According to ML-r²SCAN with HSE06 band edges, interstitial O in Cd2GeO4 in Pnma (in the growth that favours it most) (remark: further charges may be stable) has a formation energy with Fermi level in mid gap of 2.75 eV.
According to ML-r²SCAN with HSE06 band edges, Ce on Y's site in Y4Si2O7S3 in I41/amd (in the growth that favours it most) (remark: further charges may be stable) has a formation energy with Fermi level in mid gap of 0.42 eV.
According to an ML model of the study of a defect (r²SCAN, against HSE06's band edges), H at an interstitial site in Cu2HgSiTe2S2 in C2 (remark: further charges may be stable) has a defect's formation energy in mid-gap, under the growth that favours it of 1.53 eV.
According to ML-r²SCAN+rVV10 with HSE06 band edges, P on Se's site in RbYZnSe3 in Cmcm (in the growth that favours it most) (remark: further charges may be stable) has a formation energy with Fermi level in mid gap of 0.64 eV.
According to ML-r²SCAN with HSE06 band edges, an Al-for-Ga substitution in Ba2GaNbO6 in Fm-3m (growth conditions giving the lowest defect formation energy) (remark: further charges may be stable) has a formation energy with Fermi level in mid gap of 0.42 eV.
At the ML-r²SCAN with HSE06 band edges level, a Cl-for-O substitution in Ca4Sc2Te6O21 in P-1 (growth conditions giving the lowest defect formation energy) (remark: further charges may be stable) shows a formation energy with Fermi level in mid gap of 1.81 eV.
According to ML-r²SCAN with HSE06 band edges, a vacancy on the Li sublattice in lithium aluminum tetrafluoride in C2/c (growth conditions giving the lowest defect formation energy) (remark: further charges may be stable) has a formation energy with Fermi level in mid gap of -1.10 eV.
According to ML-r²SCAN with HSE06 band edges, a Ba-for-Cs substitution in Cs2PtSe16 in P-4b2 (growth conditions giving the lowest defect formation energy) (remark: further charges may be stable) has a formation energy with Fermi level in mid gap of 0.80 eV.
At the ML-r²SCAN+rVV10 with HSE06 band edges level, a Li-for-Se substitution in Bi4Sb6Se5S10 in R-3 (growth conditions giving the lowest defect formation energy) (remark: further charges may be stable) shows a formation energy with Fermi level in mid gap of 0.78 eV.
According to ML-r²SCAN with HSE06 band edges, a Sr-on-In antisite defect in Sr2InRhO6 in P21/c (growth conditions giving the lowest defect formation energy) (remark: further charges may be stable) has a formation energy with Fermi level in mid gap of 1.48 eV.
According to ML-r²SCAN with HSE06 band edges, a vacancy on the Y sublattice in BaGa(YO3)F2 in P63/m (growth conditions giving the lowest defect formation energy) (remark: further charges may be stable) has a formation energy with Fermi level in mid gap of 2.14 eV.
According to ML-r²SCAN with HSE06 band edges, a Mg-for-Cu substitution in CuGaTeS in Cc (growth conditions giving the lowest defect formation energy) (remark: further charges may be stable) has a formation energy with Fermi level in mid gap of 0.91 eV.
At the ML-r²SCAN+rVV10 with HSE06 band edges level, a vacancy on the As sublattice in Ba3In3As5 in P21/c (growth conditions giving the lowest defect formation energy) (remark: further charges may be stable) shows a formation energy with Fermi level in mid gap of 1.11 eV.
According to ML-r²SCAN with HSE06 band edges, a Cl-for-O substitution in Ba2Mg(BO3)2 in R-3m (growth conditions giving the lowest defect formation energy) (remark: further charges may be stable) has a formation energy with Fermi level in mid gap of 3.07 eV.
According to ML-r²SCAN with HSE06 band edges, Al vacancy in InAl3P4 in P-43m (in the growth that favours it most) (remark: further charges may be stable) has a formation energy with Fermi level in mid gap of 3.46 eV.
At the ML-r²SCAN+rVV10 with HSE06 band edges level, a Mg-for-In substitution in CdInPS in R3m (growth conditions giving the lowest defect formation energy) (remark: further charges may be stable) shows a formation energy with Fermi level in mid gap of 1.16 eV.
According to ML-r²SCAN+rVV10 with HSE06 band edges, a native S interstitial in thionyl difluoride in Pmn21 (growth conditions giving the lowest defect formation energy) (remark: further charges may be stable) has a formation energy with Fermi level in mid gap of 3.00 eV.
According to ML-r²SCAN with HSE06 band edges, a Gd-for-Na substitution in NaZnP in P4/nmm (growth conditions giving the lowest defect formation energy) (remark: further charges may be stable) has a formation energy with Fermi level in mid gap of 1.62 eV.
According to ML-r²SCAN+rVV10 with HSE06 band edges, interstitial Br in KAsSeS in Cc (in the growth that favours it most) (remark: further charges may be stable) has a formation energy with Fermi level in mid gap of 1.42 eV.
According to ML-r²SCAN with HSE06 band edges, a vacancy on the Y sublattice in Y4N2Te2S in C2/m (growth conditions giving the lowest defect formation energy) (remark: further charges may be stable) has a formation energy with Fermi level in mid gap of 4.07 eV.
According to ML-r²SCAN with HSE06 band edges, a N-for-C substitution in C38H36 in P-1 (growth conditions giving the lowest defect formation energy) (remark: further charges may be stable) has a formation energy with Fermi level in mid gap of 1.74 eV.
According to ML-r²SCAN with HSE06 band edges, Mg on Al's site in CdAl4As4Se in R3m (in the growth that favours it most) (remark: further charges may be stable) has a formation energy with Fermi level in mid gap of 0.45 eV.
According to ML-r²SCAN with HSE06 band edges, N vacancy in CdSiN2 in I-42d (in the growth that favours it most) (remark: further charges may be stable) has a formation energy with Fermi level in mid gap of 2.21 eV.
According to ML-r²SCAN+rVV10 with HSE06 band edges, a N-for-Sb substitution in Pb3AuSbS5 in Cm (growth conditions giving the lowest defect formation energy) (remark: further charges may be stable) has a formation energy with Fermi level in mid gap of 3.01 eV.
At the ML-r²SCAN+rVV10 with HSE06 band edges level, Hf on Cs's site in Cs2HfS4 in Cmcm (in the growth that favours it most) (remark: further charges may be stable) shows a formation energy with Fermi level in mid gap of 3.30 eV.
At the ML-r²SCAN with HSE06 band edges level, an Er-for-Ba substitution in Ba2Sn in Pnma (growth conditions giving the lowest defect formation energy) (remark: further charges may be stable) shows a formation energy with Fermi level in mid gap of 0.16 eV.
At the ML-r²SCAN with HSE06 band edges level, H at an interstitial site in xenotime-type holmium(III) arsenate (growth conditions giving the lowest defect formation energy) (remark: further charges may be stable) shows a formation energy with Fermi level in mid gap of 0.92 eV.
At the ML-r²SCAN with HSE06 band edges level, a Zr-for-Sc substitution in SrSc2Te4 in Pnma (growth conditions giving the lowest defect formation energy) (remark: further charges may be stable) shows a formation energy with Fermi level in mid gap of 0.04 eV.
According to ML-r²SCAN+rVV10 with HSE06 band edges, a Br-for-Te substitution in ScSiTe3 in P-31m (growth conditions giving the lowest defect formation energy) (remark: further charges may be stable) has a formation energy with Fermi level in mid gap of 0.62 eV.
At the ML-r²SCAN with HSE06 band edges level, Be at an interstitial site in stillwellite-type LBGO in P31 (growth conditions giving the lowest defect formation energy) (remark: further charges may be stable) shows a formation energy with Fermi level in mid gap of 2.20 eV.
According to ML-r²SCAN with HSE06 band edges, H at an interstitial site in Bi3SbO7 in P-1 (growth conditions giving the lowest defect formation energy) (remark: further charges may be stable) has a formation energy with Fermi level in mid gap of 0.34 eV.
According to ML-r²SCAN+rVV10 with HSE06 band edges, N on Se's site in NaDySe2 in R-3m (in the growth that favours it most) (remark: further charges may be stable) has a formation energy with Fermi level in mid gap of 1.10 eV.